Approximate values from a learned model:

When the (100) facet of cubic LaPaO4 (space group Fd-3m, no. 227) is calculated with ML-DFT (r2SCAN), the VBM depth below vacuum is 5.4 eV. We ran ML-r2SCAN+rVV10 on the (10-11) facet of rhombohedral ThHTeI (space group R3m, no. 160) and found that its VBM depth below vacuum is 5.5 eV. We ran ML-DFT (r2SCAN) on the (0001) facet of trigonal MgAl2C2 (space group P-3m1, no. 164) and found that its VBM depth below vacuum is 3.9 eV. We ran ML-r2SCAN+rVV10 on the (0001) facet of rhombohedral KGaSe2 (space group R-3m, no. 166) and found that its VBM depth below vacuum is 2.3 eV. When the (112) facet of triclinic Na2PdSi5S12 (space group P1, no. 1) is calculated with ML-DFT (r2SCAN), the VBM depth below vacuum is 5.7 eV. When the (11-20) facet of trigonal ordered Mg0.8Cd0.2S (space group P3m1, no. 156) is calculated with ML-r2SCAN+rVV10, the VBM depth below vacuum is 6.3 eV. We ran ML-r2SCAN+rVV10 on the (11-1) facet of monoclinic Mg2AsPO7 (space group Cm, no. 8) and found that its VBM depth below vacuum is 7.7 eV. We ran ML-DFT (r2SCAN) on the (10-14) facet of rhombohedral NaNO3 (space group R-3c, no. 167) and found that its VBM depth below vacuum is 6.7 eV. We ran ML-r2SCAN+rVV10 on the (111) facet of orthorhombic HfI2Cl2 (space group Cmmm, no. 65) and found that its VBM depth below vacuum is 6.6 eV. We ran ML-r2SCAN+rVV10 on the (130) facet of orthorhombic BaCuGaS3 (space group Cmcm, no. 63) and found that its VBM depth below vacuum is 4.1 eV. We ran ML-DFT (r2SCAN) on the (121) facet of tetragonal PtSe (space group P42/m, no. 84) and found that its VBM depth below vacuum is 5.5 eV. We ran ML-DFT (r2SCAN) on the (0001) facet of trigonal Ba11I2O18 (space group P-3, no. 147) and found that its VBM depth below vacuum is 3.5 eV. When the (110) facet of orthorhombic Mg5Ba2O7 (space group Cmc21, no. 36) is calculated with ML-DFT (r2SCAN), the VBM depth below vacuum is 4.1 eV. When the (010) surface of ZrSi2O6 (space group Pbcn) is calculated with ML-r2SCAN+rVV10, the VBM depth below vacuum is 8.0 eV. When the (11-20) facet of trigonal BaMg4O5 (space group P3m1, no. 156) is calculated with ML-DFT (r2SCAN), the VBM depth below vacuum is 4.0 eV. When the (011) facet of orthorhombic Ba2ThS4 (space group Pbam, no. 55) is calculated with ML-r2SCAN+rVV10, the VBM depth below vacuum is 4.6 eV.